# Estimates from a network trained on simulations for possibly hypothetical materials

TmNb3MoS8 in Cmcm, (150) surface
functional: ML-BEEF-vdW, on RPBE's structures
ΔE_OH* (BEEF-vdW): -1.1 eV